Estimates, from a fitted model

# ML-estimated band gap E_g [electron-volts]; ML-estimated volume per atom [Å³]; ML-estimated melting point [kelvin]; ML-estimated volume modulus [GPa]
BaNb2V2O11: 2.09, 14.98, 1617, 63
SbHN2: 2.65, 13.08, 742, 39
CaTi0.41Si1.59O5: 4.28, 12.11, 1634, 120
In0.5Ga0.7As0.5P0.3: 0.86, 23.2, 970, 58
ZnBiSe3 (P212121): 1.12, 26.1, 979, 35
CaGa2S3.94Se0.06: 3.74, 22.2, 1307, 44
AlSeBS2: 3.24, 21.6, 1003, 28
Rb2Mn3O4: 2.79, 15.76, 1462, 66
Ca3.38Tb0.62Bi3: 0.27, 31.6, 1637, 41
Nd0.15Sb1.85S3: 1.54, 24.5, 893, 31
Cd0.92Zn0.08Te: 1.56, 32.9, 1278, 42
AgCuHgSiO4: 1.77, 13.07, 1101, 100
LaZnO2: 3.25, 15.26, 1786, 110
Ba3B1.6Sb0.4S6 (P21/c): 2.95, 25.6, 1360, 34
InAgPbSe3: 1.14, 26.1, 929, 35
KSc5S8: 2.00, 21.9, 1786, 62
KSr2BCl2S3: 4.14, 26.4, 1053, 26
BaCe1.88Tb0.12ZnS5: 2.36, 23.8, 1760, 64
As0.5Na0.5: 1.11, 24.3, 859, 26
BeGeLi2: 0.94, 13.85, 1253, 48
Ba0.65Sr0.35Gd2In2O7: 4.29, 14.24, 2081, 150
Hf0.7Ta0.5N0.3O1.5 (P21/c): 1.54, 11.62, 2432, 220
NaGaS2: 3.55, 22.3, 1167, 36
K3In3Ga4Te12: 1.43, 34.2, 931, 18